Machine-learning estimates, not calculations

## zircon-type HfSiO<sub>4</sub>, (S<sub>O</sub>–Ba<sub>Si</sub>) defect complex
surrogate HSE results
remark: shallow levels aren't counted
charge-state transition level (3+/2+) referenced to the VBM: 1.33 eV

## diamond-cubic Ge (Fd-3m), (Li<sub>i</sub>–Li<sub>i</sub>) defect complex
surrogate HSE results
binding energy of the complex (neutral pair from neutral constituents, energy released on pairing): 0 eV

## cubic BAs (F-43m), O on As's site next to interstitial O
ML-predicted HSE results
binding energy of the complex (Fermi level in the middle of the gap, energy released on pairing): 1.24 eV

## rhombohedral AlLaO<sub>3</sub>, (Na<sub>i</sub>–V<sub>La</sub>) defect complex
ML-predicted HSE results
remark: shallow levels aren't counted
charge-state transition level (+/0) referenced to the VBM: 0.29 eV